Calculated results with some random noise added

Crystal & Space group & System & Functional & Remark & Binding energy (positive if they attract) (between neutral defects) [eV] \\
\hline
wurtzite ZnO & P63mc & Cu on Zn's site next to Li on Zn's site & approximate DFT-HSE06 & a level of Li_Zn(0) may be missing; Li_Zn probably holds its hole too weakly here & 0.7 \\